Machine-learning estimates, not calculations

4H-silicon carbide, substitutional boron impurity at the silicon site neighboring a substitutional beryllium impurity at the carbon site (B(Si)–Be(C)) | ML-DFT-HSE06 | binding energy (positive if they attract) (B_Si(-1) + Be_C(-2) → B_Si–Be_C(-3)): -1.11 eV
baddeleyite-type hafnium oxide, substitutional lutetium impurity at the hafnium site neighboring a substitutional nitrogen impurity at the oxygen site (Lu(Hf)–N(O)) | ML-DFT-HSE06 | binding energy (positive if they attract) (between neutral defects): 1.63 eV